Approximate values: calculated results with some random noise added.

Approximate r²SCAN migration barrier ΔEm in all three dimensions (upper limit) for diffusion of Ga-site B via Ga vacancies in β-gallium oxide (C2/m, q=-3): about 3.22 eV.
Next is Al hopping between interstitial positions in 4H-silicon carbide (P6₃mc, q=+1), where approximate r²SCAN puts the migration barrier ΔEm in all three dimensions (upper limit) at about 1.29 eV.
Modelling Ta hopping between interstitial positions in wurtzite beryllium oxide (P6₃mc, q=+5) (remark: r2SCAN's barrier changed by +0.32 eV from the smaller supercell to the larger, so it may not be converged in the cell's size; In r2SCAN another form that isn't compact lies up to 0.2 eV below the one that the barrier counts from) with approximate r²SCAN, one finds that the migration barrier ΔEm in all three dimensions (upper limit) is 2.00 eV.
For reference, the approximate r²SCAN migration barrier ΔEm in all three dimensions (upper limit) for C migration by the interstitial mechanism in LaAlO3 (R-3c, rhombohedral, charge +4) is about 2.1 eV.
The activation barrier for migration along the (1 0 0) plane (upper bound) that approximate r²SCAN assigns to diffusion of O-site N via O vacancies in monoclinic zirconia (P2₁/c, q=-1) is 2.85 eV.
If approximate r²SCAN is used for diffusion of Ti-site Pt via Ti vacancies in C54 titanium disilicide (Fddd), the resulting migration barrier ΔEm in all three dimensions (upper limit) is about 4.55 eV.
Within approximate r²SCAN, the migration barrier ΔEm in all three dimensions (upper limit) for Ti hopping between interstitial positions in wurtzite beryllium oxide (P6₃mc, q=+4) (remark: In r2SCAN another form that isn't compact lies up to 0.1 eV below the one that the barrier counts from) comes to 2.0 eV.
The value we adopt for the approximate r²SCAN migration barrier ΔEm in all three dimensions (upper limit) of diffusion of O-site F via O vacancies in tetragonal zirconia (P4₂/nmc, q=+1) (remark: At the highest saddle the closed shell isn't the lowest electronic state) is about 2.01 eV.
Property: migration barrier ΔEm in all three dimensions (upper limit); system: In hopping between interstitial positions in monoclinic hafnium oxide (P2₁/c, q=+1); approximate r²SCAN value: about 1.98 eV.
We consider Ga hopping between interstitial positions in zinc oxide (ZnO) (q=+3) (remark: In r2SCAN a form with the displaced host atom further from the guest, or the host further rearranged, lies up to 0.3 eV below the lowest compact form), for which the approximate r²SCAN migration barrier ΔEm in all three dimensions (upper limit) is about 1.67 eV.
We consider Ge hopping between interstitial positions in ordered crystalline IGZO (P2/m, q=+2), for which the approximate r²SCAN activation barrier for migration along the (0 0 1) plane (upper bound) is about 1.93 eV.
